These calculated values have been blurred a little, so none is exact.

The short answer is that the approximate HSE06+SOC electron barrier from the first layer into the second for the Ga0.75In0.25N–GaN heterointerface on a (0001) ZnO substrate is about 0.5 eV.
The approximate HSE06+SOC result for the electron barrier from the first layer into the second of the Sn0.03125Si0.96875–Ge0.25Si0.75 heterointerface on a (110) Si0.75Ge0.25 substrate is 0.18 eV.
In the approximate HSE06+SOC description of the Ga0.75In0.25P–Ga0.9375Al0.0625As heterointerface on a (001) GaAs substrate, the electron barrier from the first layer into the second is about -0.51 eV.
Result for the Ga0.375Al0.625As–GaP0.1875As0.8125 heterointerface on a (001) GaAs substrate, approximate HSE06+SOC level, electron barrier from the first layer into the second: about -0.28 eV.
The value we adopt for the approximate HSE06+SOC electron barrier from the first layer into the second of Si0.75Ge0.25/Si on Si(110) is -0.01 eV.
Approximate HSE06+SOC | the Ge–Ge0.03125Si0.96875 heterointerface on a (001) Si0.4375Ge0.5625 substrate | electron barrier from the first layer into the second | about -0.5 eV
At the approximate HSE06+SOC level, the electron barrier from the first layer into the second for ZnS0.625Se0.375/ZnS0.875Te0.125 on ZnS0.875Te0.125(110) is 0.12 eV.
For MgS0.5Se0.5/MgS0.75Se0.0625Te0.1875 on InP(001), approximate HSE06+SOC gives the electron barrier from the first layer into the second as -0.09 eV.
In the case of the GaSb–GaSb0.5625As0.4375 heterointerface on a (001) GaSb substrate, the electron barrier from the first layer into the second from approximate HSE06+SOC is -0.20 eV.
With the approximate dielectric-dependent hybrid+SOC functional, the electron barrier from the first layer into the second for the AgNbO3–KTaO3 heterointerface on a (001) KTaO3 substrate (remark: this method failed a lab check: barrier for electrons) works out to 0.56 eV.
